Estimated by a model fitted to DFT

According to surrogate r2SCAN+rVV10, the cubic LaMg2 (110)/cubic Fe4N (110) interface has a work of separation per unit area of 2.5 J m-2.
At the surrogate r2SCAN+rVV10 level, Fm-3m TiC(100) on Pm-3m VIr3(100) shows a work of separation per unit area of 4.5 J m-2.
According to surrogate r2SCAN+rVV10, the hexagonal MgB2 (10-11)/hexagonal ZrB2 (10-11) interface has a work of separation per unit area of 4.9 J m-2.
According to surrogate r2SCAN+rVV10, the hexagonal ScTe (10-13)/rhombohedral RbErS2 (0001) interface (remark: this method failed a lab check: work of separation) has a work of separation per unit area of 0.4 J m-2.
At the surrogate r2SCAN+rVV10 level, the monoclinic NbTe2 (20-1)/hexagonal SrIn2P2 (0001) interface (remark: this method failed a lab check: work of separation) shows a work of separation per unit area of 1 J m-2.
According to surrogate r2SCAN+rVV10, P63/mmc Be(0001) on Fd-3m CoCr2O4(110) (remark: this method failed a lab check: work of separation) has a work of separation per unit area of 1.9 J m-2.
At the surrogate r2SCAN+rVV10 level, the hcp Lu (10-11)/tetragonal Hf2Ge (101) interface shows a work of separation per unit area of 3 J m-2.
According to surrogate r2SCAN+rVV10, the L12 NbRh3 (100)/monoclinic NbAs2 (20-1) interface has a work of separation per unit area of 3.5 J m-2.
According to surrogate r2SCAN+rVV10, Fm-3m LaBi(100) on P63/mmc Zr(0001) has a work of separation per unit area of 1.9 J m-2.
At the surrogate r2SCAN+rVV10 level, the hcp Os (0001)/tetragonal Pd4Se (001) interface shows a work of separation per unit area of 4.2 J m-2.
At the surrogate r2SCAN+rVV10 level, the hexagonal Mg (10-11)/β′-TaRu (111) interface shows a work of separation per unit area of 3.2 J m-2.
At the surrogate r2SCAN+rVV10 level, C2/m TaSb2(001) on R-3c Ga2O3(10-11) (remark: this method failed a lab check: work of separation) shows a work of separation per unit area of 2.3 J m-2.
At the surrogate r2SCAN+rVV10 level, the orthorhombic VB (111)/orthorhombic CuTe (001) interface shows a work of separation per unit area of 1.2 J m-2.
At the surrogate r2SCAN+rVV10 level, P4/mmm MnAl(001) on R-3m LiPb(10-11) shows a work of separation per unit area of 1.9 J m-2.
At the surrogate r2SCAN+rVV10 level, the cubic Si (111)/InSe (0001) [P63/mmc] interface shows a work of separation per unit area of 0.9 J m-2.
At the surrogate r2SCAN+rVV10 level, the fcc Al (100)/rhombohedral GaF3 (11-20) interface (remark: this method failed a lab check: work of separation) shows a work of separation per unit area of 1.5 J m-2.
According to surrogate r2SCAN+rVV10, the cubic PrB6 (111)/cubic SrHg (111) interface has a work of separation per unit area of 1.6 J m-2.
At the surrogate r2SCAN+rVV10 level, the hexagonal Ni3N (10-11)/hexagonal Ho (10-10) interface shows a work of separation per unit area of 4.2 J m-2.
At the surrogate r2SCAN+rVV10 level, Pm-3m ThRh3(111) on P4/mmm FePt(001) shows a work of separation per unit area of 4.1 J m-2.
According to surrogate r2SCAN+rVV10, the tetragonal TaMoN (001)/rock-salt LiI (110) interface (remark: this method failed a lab check: work of separation) has a work of separation per unit area of 0.4 J m-2.
At the surrogate r2SCAN+rVV10 level, the tetragonal BaNb4O6 (001)/cubic HfN (100) interface shows a work of separation per unit area of 1.9 J m-2.
According to surrogate r2SCAN+rVV10, Pt (111)/NaTaO3 (010) (orthorhombic perovskite type) (remark: this method failed a lab check: a work of adhesion's change between two substrates) has an interface separation energy of 0.9 J m-2.
According to surrogate r2SCAN+rVV10, the rhombohedral RbHoS2 (10-14)/orthorhombic Ca2SiO4 (010) interface has a work of separation per unit area of 0.9 J m-2.
At the surrogate r2SCAN+rVV10 level, the hexagonal LiPd (10-11)/cubic GeTe (111) interface (remark: this method failed a lab check: work of separation) shows a work of separation per unit area of 1.7 J m-2.